| crystal | symmetry | case | theory | result |
|---|---|---|---|---|
| Sr9Ti2MnO15 | C2/c, #15 | calculated at 300 K | ML-r²SCAN+U | lattice thermal conductivity κ_l in the absence of isotopic disorder 3.03 W m-1 K-1 |
| SrBaHgSbO6 | P-1, #2 | calculated at 300 K | ML-DFT (r2SCAN) | lattice thermal conductivity κ_l in the absence of isotopic disorder 1.66 W m-1 K-1 |
| Ba8ZrTi7O24 | I4mm, #107 | - | ML-DFT (r2SCAN) | average lattice thermal conductivity κ_L at 300 K without isotope scattering (Boltzmann transport equation, r2SCAN) 4.0 W m-1 K-1 |
| Zn2GeS4 | I-4, #82 | temperature: 300 | ML-r²SCAN+rVV10 | average lattice thermal conductivity κ_L at 300 K without isotope scattering (Boltzmann transport equation, r2SCAN) 12.4 W m-1 K-1 |
| Rb2TiF6 (rubidium hexafluorotitanate) | Fm-3m, #225 | calculated at 300 K | ML-DFT (r2SCAN) | lattice thermal conductivity κ_l in the absence of isotopic disorder 0.95 W m-1 K-1 |
| MgTi2O2(AsO4)2 | I4/mmm, #139 | - | ML-DFT (r2SCAN) | average lattice thermal conductivity κ_L at 300 K without isotope scattering (Boltzmann transport equation, r2SCAN) 4.9 W m-1 K-1 |
| Mg4Al4ZnCu3F28 | P-1, #2 | calculated at 300 K | ML-r²SCAN+U | lattice thermal conductivity κ_l in the absence of isotopic disorder 3.9 W m-1 K-1 |
| Ba3Y6Co3S10O5 | I4/mcm, #140 | calculated at 300 K | ML-DFT (r2SCAN) | lattice thermal conductivity κ_l in the absence of isotopic disorder 1.72 W m-1 K-1 |
| NH4AgWS4 | I-4, #82 | - | ML-r²SCAN+rVV10 | average lattice thermal conductivity κ_L at 300 K without isotope scattering (Boltzmann transport equation, r2SCAN) 1.14 W m-1 K-1 |
| Ho(TeO3)Cl | Pnma | at 300 K | ML-DFT (r2SCAN) | lattice thermal conductivity κ_l in the absence of isotopic disorder 1.75 W m-1 K-1 |
| MoSeF3 | C2/c | at 300 K | ML-r²SCAN+U+rVV10 | lattice thermal conductivity κ_l in the absence of isotopic disorder 2.45 W m-1 K-1 |
| Sc2Co2SnTe | P-4m2, #115 | temperature: 300 | ML-r²SCAN+rVV10 | average lattice thermal conductivity κ_L at 300 K without isotope scattering (Boltzmann transport equation, r2SCAN) 15.6 W m-1 K-1 |
| CoSbTe | P213 | at 300 K | ML-DFT (r2SCAN) | lattice thermal conductivity κ_l in the absence of isotopic disorder 13.5 W m-1 K-1 |
| GeO (germanium(II) oxide) | Pnma, #62 | calculated at 300 K | ML-r²SCAN+rVV10 | lattice thermal conductivity κ_l in the absence of isotopic disorder 11.0 W m-1 K-1 |
| BaSr3TcSnSe2S5 | Pc | temperature: 300 | ML-DFT (r2SCAN) | average lattice thermal conductivity κ_L at 300 K without isotope scattering (Boltzmann transport equation, r2SCAN) 0.72 W m-1 K-1 |
| H4Pd2CN2O2 | C2/c, #15 | temperature: 300 | ML-r²SCAN+rVV10 | average lattice thermal conductivity κ_L at 300 K without isotope scattering (Boltzmann transport equation, r2SCAN) 5.4 W m-1 K-1 |
| La9Ti3Nb2Fe2O26 | P21/m | at 300 K | ML-r²SCAN+U | lattice thermal conductivity κ_l in the absence of isotopic disorder 2.39 W m-1 K-1 |
| YFeTeF4 | Pbcm | - | ML-DFT (r2SCAN) | average lattice thermal conductivity κ_L at 300 K without isotope scattering (Boltzmann transport equation, r2SCAN) 2.45 W m-1 K-1 |
| HgTe7Mo3 | P-3m1 | - | ML-DFT (r2SCAN) | average lattice thermal conductivity κ_L at 300 K without isotope scattering (Boltzmann transport equation, r2SCAN) 5.5 W m-1 K-1 |
| CsTbCdTe3 | Cmcm | at 300 K | ML-r²SCAN+rVV10 | lattice thermal conductivity κ_l in the absence of isotopic disorder 1.02 W m-1 K-1 |
| Mg3ZnW8O24 | R3m, #160 | calculated at 300 K | ML-r²SCAN+U | lattice thermal conductivity κ_l in the absence of isotopic disorder 4.8 W m-1 K-1 |
| VO(PO4) | C2 | temperature: 300 | ML-DFT (r2SCAN) | average lattice thermal conductivity κ_L at 300 K without isotope scattering (Boltzmann transport equation, r2SCAN) 5.6 W m-1 K-1 |
| ErAl3(BO3)4 (erbium aluminum borate) | C222_1, #20 | calculated at 300 K | ML-DFT (r2SCAN) | lattice thermal conductivity κ_l in the absence of isotopic disorder 8.3 W m-1 K-1 |
| RbY2CuS4 | Cmcm, #63 | - | ML-DFT (r2SCAN) | average lattice thermal conductivity κ_L at 300 K without isotope scattering (Boltzmann transport equation, r2SCAN) 3.20 W m-1 K-1 |